Output of a DFT surrogate for known or invented materials:

We ran ML-r2SCAN+rVV10 on tetragonal BaPbSeBrF (P4/nmm, tetragonal) and found that its estimated band gap is 1.56 eV. When In0.5Ga0.5As/Zn0.8125Cd0.1875Te on GaSb(001) is calculated with ML-HSE06+SOC (remark: this method failed a lab check), the electron barrier from the first layer into the second is 1.33 eV. We ran ML-r2SCAN+rVV10 on amorphous Hf76Si17Al7 oxynitride with 32% N (remark: a learned potential made the glass) and found that its formation energy is -2.88 eV/atom. When C5H13KN2O9P2 (P-1) is calculated with ML-r2SCAN+rVV10, the mean electron mass is 11.0 m_e. When the a-SiO<sub>2</sub>/a-HfO<sub>2</sub> heterostructure with a ternary oxide interlayer of 50 cation% Bi and 50 cation% In at a cation sheet density of 3.6×10¹⁴ cm⁻² is calculated with ML-DFT (r2SCAN) (remark: a learned potential made the glass; this method failed a lab check; the HfO2 is largely crystalline), the threshold shift is -0.465 V. We ran ML-r2SCAN+rVV10 on tetragonal Al<sub>2</sub>GeSb<sub>2</sub> (I4<sub>1</sub>md, tetragonal) and found that its shear modulus is 28.9 GPa. We ran ML-r2SCAN+rVV10 on rhombohedral Ba<sub>2</sub>F<sub>5</sub> (R-3m, rhombohedral) and found that its bulk modulus is 67 GPa. We ran ML-DFT (r2SCAN) on tetragonal CdIn<sub>2</sub>Sn<sub>3</sub>Te<sub>2</sub>Se<sub>4</sub> (I-42m, tetragonal) and found that its estimated band gap is 0.17 eV. When Cs2TiMnTe4P2Se3 (Fddd) is calculated with ML-r2SCAN+rVV10 and PBEsol+U, the static permittivity is 11.5. We ran ML-HSE06+SOC on the interface of GaSb<sub>0.25</sub>As<sub>0.75</sub> with Al<sub>0.875</sub>Ga<sub>0.125</sub>As<sub>0.9375</sub>P<sub>0.0625</sub>, pseudomorphic on In<sub>0.0625</sub>Ga<sub>0.9375</sub>P(001) (remark: this method failed a lab check) and found that its electron barrier from the first layer into the second is -0.24 eV. When Ga<sub>0.84</sub>Al<sub>0.16</sub>O<sub>1.5</sub> glass is calculated with ML-hybrid DFT (HSE06) (remark: a learned potential made the glass), the estimated gap with tail states is 4.21 eV. We ran ML-DFT (r2SCAN) on monoclinic CaSiAs<sub>2</sub>S<sub>6</sub> (P2<sub>1</sub>, monoclinic) and found that its bulk modulus is 19.5 GPa. We ran ML-r2SCAN+rVV10 on Ge<sub>0.46</sub>Sb<sub>0.2</sub>Te<sub>0.34</sub> glass (remark: a learned potential made the glass) and found that its formation energy is 0.10 eV/atom. When a film of cubic MgAu(110) on trigonal AlPO<sub>4</sub>(10-10), lattice match 2 is calculated with ML-r2SCAN+rVV10 with HSE06 band edges (remark: this method failed a lab check), the electron barrier is 0.91 eV. When Mo(110) in contact with ZrO2-ended BaZrO<sub>3</sub>(001) is calculated with ML-r2SCAN+rVV10 with HSE06 band edges, the electron barrier is 1.10 eV. We ran ML-DFT (r2SCAN) on a stack with Nd oxide between amorphous SiO<sub>2</sub> and amorphous HfO<sub>2</sub> (remark: a learned potential made the glass; this method failed a lab check; the HfO2 is largely crystalline) and found that its threshold shift is -0.574 V. When monoclinic K<sub>2</sub>GeSe<sub>4</sub> (P2<sub>1</sub>/c, monoclinic) is calculated with ML-r2SCANh, the estimated band gap is 2.65 eV. When hexagonal YPdSc (P-62m, hexagonal) is calculated with ML-BEEF-vdW, the energy of formation is -0.65 eV/atom. When a Si vacancy defect in orthorhombic Cu<sub>2</sub>SiSeS<sub>2</sub> (Imm2, orthorhombic) is calculated with ML-hybrid DFT (HSE06) (remark: further charges may be stable), the transition level above valence band (0/-1) is 0.34 eV. When diffusion of interstitial Mg in rhombohedral CdMg<sub>4</sub>Se<sub>5</sub> (R3m, rhombohedral) (ion charge: 2, path: the easiest) is calculated with ML-r2SCAN on a learned potential's paths, the migration barrier is 0.84 eV. We ran an ML model of a dielectric-dependent hybrid+SOC on the interface of Pb<sub>0.5</sub>Ba<sub>0.5</sub>TiO<sub>3</sub> with AgTaO<sub>3</sub>, pseudomorphic on BiScO<sub>3</sub>(001) (remark: this method failed a lab check) and found that its electron barrier from the first layer into the second is 0.42 eV. When the cubic Co<sub>3</sub>AlN (100) surface (Pm-3m, cubic) is calculated with ML-RPBE, the adsorption energy of O by RPBE is -0.16 eV. We ran ML-DFT (r2SCAN) on Sc6PtGe2P7 (Pca21) and found that its estimated band gap is 0.00 eV. When monoclinic CaSc<sub>2</sub>SiGe (P2<sub>1</sub>/c, monoclinic) is calculated with ML-DFT (r2SCAN), the estimated band gap is 0.04 eV.